Machine-learning estimates, not calculations

Formula & Space group & System & Functional & Remark & Result \\
\hline
diamond cubic elemental silicon & Fd-3m & substitutional Se impurity next to interstitial vanadium & ML-hybrid DFT (HSE06) & shallow levels aren't counted & transition level above valence band (+2/+1) 0.12 eV \\
m-ZrO2 & - & Sn occupying one Zr site directly beside Si substituting for O & ML-estimated HSE06 & shallow levels aren't counted & transition level above valence band (0/-2) 3.24 eV \\
monoclinic HfO2 & - & Be_Hf substitutional defect and the Nb_Hf substitutional defect on neighbouring sites & surrogate HSE06 & shallow levels aren't counted & transition level for +2/+1 relative to the VBM 0.51 eV \\
Si2N2O & Cmc21 & Se_N substitution paired with the O vacancy & estimated HSE06 & shallow levels aren't counted & ε(+1/0) above the valence band maximum 4.54 eV \\
wurtzite AlN & P63mc & B on Al's site next to interstitial vanadium (V, which isn't a vacancy) & estimated HSE06 & shallow levels aren't counted & charge-state transition level (-/0) referenced to the VBM 5.11 eV \\
diamond-cubic Ge & Fd-3m & nearest-neighbor pair of Zn on the Ge site and a Co_Ge substitution & surrogate HSE06 & shallow levels aren't counted & transition level above valence band (-1/-2) 0.3 eV \\
zinc-blende ZnSe & F-43m & Ti substituting for Zn beside Ge replacing a Zn atom & ML-HSE06 & shallow levels aren't counted & transition level above valence band (+3/+2) 0.86 eV \\
Hf0.5Zr0.5O2 in hafnia's polar orthorhombic form, with Hf and Zr in alternate (001) planes & - & Al_Hf-V_O pair & ML-estimated HSE06 & shallow levels aren't counted & energy of the +2/+1 transition above the valence band top 0.68 eV \\
beta-Ga2O3 & C2/m & Mn interstitial beside a Cr interstitial & surrogate HSE06 & shallow levels aren't counted & energy of the +2/+1 transition above the valence band top 3.03 eV \\
molybdenite (MoS2) & P63/mmc & nearest-neighbor pair of an iron interstitial and niobium at a molybdenum site & ML-predicted HSE06 & shallow levels aren't counted & transition level above valence band (+1/0) 0.84 eV \\
bixbyite In2O3 & - & single Re atom replacing In immediately neighbouring a single Ge atom replacing In & estimated HSE06 & shallow levels aren't counted & energy of the +3/+2 transition above the valence band top 2.04 eV \\
alpha-Al2O3 & R-3c & Li replacing an Al atom next to N substituting for O & ML-HSE06 & shallow levels aren't counted & ε(-2/-3) above the valence band maximum 4.47 eV \\
bulk 2H-WS2 & - & missing S atom next to a Mn interstitial & ML-predicted HSE06 & shallow levels aren't counted & energy of the +1/0 transition above the valence band top 1 eV \\
α-quartz SiO2 & - & Ag_Si-Br_O complex & ML-HSE06 & shallow levels aren't counted & 0/-1 level, VBM-referenced 2.92 eV \\
4H-SiC & - & H interstitial beside La on the Si site & ML-predicted HSE06 & shallow levels aren't counted & transition level for 0/-2 relative to the VBM 2.75 eV \\
ceria (CeO2) & Fm-3m & B_Ce-Mg_Ce complex & surrogate HSE06 & shallow levels aren't counted & +1/0 level relative to the VBM 0.99 eV \\
InGaZnO4 & P2/m & As on the Zn site paired with Ge at a Zn site, an ordered alloy & estimated HSE06 & shallow levels aren't counted & energy of the +3/+2 transition above the valence band top 2.83 eV \\
wurtzite BeO & - & substitutional C on the O sublattice paired with substitutional Ga on the O sublattice & surrogate HSE06 & shallow levels aren't counted & transition level above valence band (-1/-2) 5.91 eV \\
hexagonal La2O3 & - & substitutional B on the La site paired with a single C atom replacing La at nearest-neighbour distance & ML-HSE06 & shallow levels aren't counted & location of ε(-1/-3) above the valence band edge 4.11 eV \\
zinc-blende GaAs & - & complex of an extra, interstitial carbon atom and a nickel interstitial & surrogate HSE06 & shallow levels aren't counted & ε(+1/0) above the valence band maximum 0.22 eV \\
bulk hexagonal BN & - & Sc on B's site next to a vacancy of N & ML-estimated HSE06 & shallow levels aren't counted & ε(+1/0) above the valence band maximum 2.72 eV \\
rock-salt MgO & - & Ga on Mg's site next to interstitial Ni & estimated HSE06 & shallow levels aren't counted & +2/+1 thermodynamic level (from VBM) 3.47 eV \\
hafnon, HfSiO4 & - & complex of Sr on the Si site and an Y atom occupying a Hf site & surrogate HSE06 & shallow levels aren't counted & -2/-3 ionization level above the VBM 2.69 eV \\
wurtzite ZnO & - & complex of S in place of one O atom and a Mn interstitial & ML-HSE06 & shallow levels aren't counted & position of the +2/+1 level above the VBM 1.57 eV \\